formula	symmetry	method	predicted electronic band gap [eV]
Ca15SrHf4Ti12O48	R3m	ML-HSE06	4.36
IrRh3Pb8Br6Cl18	P-1	ML-HSE06	2.44
CuRhSe4	C2/m	ML-HSE06	0.00
PdSb2Cl12	P-1	ML-HSE06	2.60
Cs3KZn2Pb2	Pc	ML-HSE06	0.74
AlPb26S27	Fm-3m	ML-HSEsol	0.00
Zn2Sc2Al2As4TeS	P3m1	ML-HSE06	0.82
C12H10N2O5	P-1	ML-HSE06	3.16
K2MgNiF6	P4/mmm	ML-HSE06	6.55
(NO2)8PaSb7F48	Immm	ML-HSE06	5.68
AgCd2AlS4	Cmmm	ML-HSE06	0.97
ZrRhPtIn	F-43m	ML-HSE06	0.00
Cs4Lu4Cd5Cu2S14	Pnc2	ML-HSE06	2.55
TlPb2Nb3O10	R3m	ML-HSEsol	2.36
Tl3PbCd2F9	P-3m1	ML-HSE06	4.42
Ca4Mg9Cd3Se16	R3	ML-HSE06	2.98